According to ML-HSE06, the bismuth magnesium tantalum sulfide BiMg<sub>2</sub>TaS<sub>6</sub> in R3 has a predicted min. direct gap of 1.87 eV.
According to ML-r²SCAN+rVV10, Ga2CoHBr5 in Cmc21 has a predicted min. direct gap of 1.57 eV.
At the ML-r2SCAN level, the radium copper oxide RaCu<sub>4</sub>O<sub>3</sub> in Pbcn shows a predicted min. direct gap of 1.37 eV.
According to ML-HSE06, Be5Al6O14 in Cmc21 has a predicted min. direct gap of 7.75 eV.
According to ML-r²SCAN+U, Rb3NiO3 in P21/c has a predicted min. direct gap of 1.73 eV.
According to ML-r2SCAN, Cs4KReO6 in C2/m has a predicted min. direct gap of 2.67 eV.
According to ML-HSE06, Sr<sub>3</sub>Se<sub>4</sub>S<sub>8</sub>Br<sub>18</sub> in P-1 has a predicted min. direct gap of 2.55 eV.
At the ML-GW (G0W0@r²SCAN) level, YAsSb<sub>2</sub>O<sub>6</sub> in R-3 shows a predicted min. direct gap of 4.56 eV.
At the ML-r2SCAN level, V<sub>4</sub>Ge<sub>2</sub>PdO<sub>12</sub> in Pmma shows a predicted min. direct gap of 0.52 eV.
At the ML-HSE06 level, RbK2InSe3 in P2_13, No. 198 shows a predicted min. direct gap of 2.88 eV.
At the ML-GW (G0W0@r²SCAN) level, the strontium manganese gallium sulfide Sr<sub>2</sub>MnGaS<sub>5</sub> in Pm shows a predicted min. direct gap of 1.56 eV.
According to ML-HSE06, Ba<sub>6</sub>SbP<sub>3</sub> in R3 has a predicted min. direct gap of 1.49 eV.